Estimates for ideal, clean interfaces

Compound	Functional	Remark	Work of separation [J/m2]
Cu3Au(111) on CoSi2(110) (fluorite structure)	ML-estimated r2SCAN+rVV10	this method has passed no lab check, and failed one on pairs that react	2.94